Estimates, from a fitted model

For each compound: ML-estimated bulk modulus B [GPa]; ML-estimated room-temperature thermal conductivity [W/mK]; ML-estimated temperature of fusion [K]; ML-estimated volume per atom [Å³]
Ba₆Ca₆Eu₉Ge₂N₁₈ is 78, 2.3, 1555, 19.03
SbSeCl (P3m1) is 26, 1.2, 660, 26.9
Sr₃Tm₂O₆ is 100, 1.9, 2270, 15.82
GdIr₅ is 230, 22, 2523, 17.05
BaLiIn₃N₄ is 100, 4.1, 1418, 15.07
Ce₃TiS₈ is 67, 1.2, 1744, 22.0
YBe2H7 is 51, 4.8, 948, 8.35